Estimates, from a fitted model

Columns: ML-estimated lattice thermal conductivity [W/mK]; ML-estimated Debye temperature [K]
S3SbSi = 2.00, 230
EuLiP = 2.72, 320
Sb2SiZn = 11.3, 280
Ca0.094Yb0.846Fe4Sb12.07 = 1.21, 290
BBaGaS4 = 1.52, 270
AgPbY = 3.24, 240
Nb0.8Co0.8Hf0.2Sb = 6.1, 360
BaPt2Te2 = 1.44, 160
BiKZn = 1.61, 170
C3CuN3O = 2.50, 210
As6In2Sr5 = 1.25, 240
BaFe10P6 = 5.4, 440
B2SSe2 = 6.0, 200
Cu6S12SeSnW3 = 2.38, 220
CdSnAs0.8P1.2 = 7.5, 250
AuFeSn = 2.33, 210
As6BaMg2Mn6 = 3.39, 280
KCrS7Cl2 = 1.65, 210
Ba3Bi2Se4Te2 = 0.87, 180
AsKLi2 = 2.02, 320
In5.7Al0.3NiTe2 = 0.91, 180
Nb4.85Ta0.15Se4 = 5.7, 300
AlCdTa = 7.4, 350
Ba5Ga2Sb6 = 0.78, 190
As2K2LiMn3Sb = 2.51, 240
OsGe2Er = 3.50, 260
Rb2SnSb2 = 0.67, 140
MgRbRh2 = 3.61, 190
ITbTe = 1.48, 150
AgGaMg2Te4 = 1.77, 190
Al9Mo6Pt5 = 6.5, 350
CeGaTe = 2.98, 220